According to ML-r2SCAN meta-GGA, Ir2CuN (Fm-3m) has a √⟨v_F²⟩ of 5.3 ×10⁵ m/s.
At the ML-r2SCAN meta-GGA level, Ba5PrGa4 (C2/m, #12) shows a √⟨v_F²⟩ of 2.7 ×10⁵ m/s.
At the ML-r2SCAN meta-GGA level, Sc2Fe4Zn3C3 (C2/c, #15) shows a √⟨v_F²⟩ of 1.9 ×10⁵ m/s.
At the ML-r2SCAN meta-GGA level, Pd4Ni5Au2 (P-3, #147) shows a √⟨v_F²⟩ of 3.7 ×10⁵ m/s.
According to ML-r2SCAN meta-GGA, LiSc2Zn3Co3 (Immm, #71) has a √⟨v_F²⟩ of 3.6 ×10⁵ m/s.
According to ML-r2SCAN meta-GGA, Ca2Co2Rh15 (R-3m, #166) has a √⟨v_F²⟩ of 2.4 ×10⁵ m/s.
At the ML-r2SCAN meta-GGA level, Ca15Tm5Tl12 (P42/mnm, #136) shows a √⟨v_F²⟩ of 2.1 ×10⁵ m/s.
At the ML-r2SCAN meta-GGA level, HfNi36B6Sb6 (C2/m) shows a √⟨v_F²⟩ of 2.0 ×10⁵ m/s.
At the ML-r2SCAN meta-GGA level, C2MnAl (Fm-3m, #225) shows a √⟨v_F²⟩ of 3.7 ×10⁵ m/s.
At the ML-r2SCAN meta-GGA level, YSi2Ni5Pd5 (Cmm2) shows a √⟨v_F²⟩ of 2.7 ×10⁵ m/s.
At the ML-r2SCAN meta-GGA level, HfAg5In2 (I4/mmm, #139) shows a √⟨v_F²⟩ of 7.0 ×10⁵ m/s.
According to ML-r2SCAN meta-GGA, Hf9In6Ga12Co26 (C2/m, #12) has a √⟨v_F²⟩ of 2.7 ×10⁵ m/s.